These calculated values have been blurred a little, so none is exact.

Within the approximate r²SCAN+rVV10 approximation, the work of separation for cubic cesium auride (110) on top of cubic calcium pyrotantalate (110) takes the value 0.87 J/m².
This section concerns a La–W defect pair (La_Zr–W_Hf) in ordered Hf0.5Zr0.5O2 (Pc, #7, modeled as an ordered alloy), whose binding energy of the complex (positive means attraction) for (La_Zr–W_Hf)^•• formed from La_Zr^× + W_Hf^•• in approximate PBE0 is 0.30 eV.
For the work of separation of Fddd TiSi2(001) on P63/mmc MnTe(0001) (remark: this method failed a lab check: work of separation), approximate r²SCAN+rVV10 yields about 1.0 J/m².
If you need the substitutional impurity energy in the bulk of the germanium, referenced to the principal interfacial site for an interfacial Al_Ge or Al_Si defect in the Ge/Si(110) heterostructure (1.59 x 10^14 cm^-2), approximate r2SCAN gives about -0.05 eV.
Applied to Si on Ga's site next to Si on Ga's site in zinc-blende GaAs (F-43m), approximate HSE06 gives the binding energy of the complex (positive means attraction) for neutral defects as -0.6 eV.
With the approximate HSE06 functional, the binding energy of the complex (positive means attraction) for neutral defects for W on In's site next to interstitial H in bixbyite In2O3 (Ia-3) works out to -0.04 eV.
At the approximate HSE06 level, the energy of segregation from the silicon interior to the interface for Zn_Si at the GaP/Si(001) heterointerface (1.69 x 10^14 cm^-2) is -0.92 eV.
If approximate HSE06 is used for a P–O defect pair (P_Si–O_i) in β-silicon nitride (remark: the host may rearrange around P_Si–O_i(-3)), the resulting metastable (-2/-3) thermodynamic transition level below the conduction band edge is about 2.04 eV.
Note that the approximate r2SCAN metastable (-1/-2) thermodynamic transition level above the valence band edge for a Ge–N defect pair (Ge_Zr–N_O) in monoclinic zirconium dioxide is 3.7 eV.
The predicted valence band offset Ev(Si0.375Ge0.53125Sn0.09375) − Ev(Ge) for the Si0.375Ge0.53125Sn0.09375/germanium heterojunction, strained to Ge (001), using approximate HSE06 + spin-orbit coupling, is -0.2 eV.
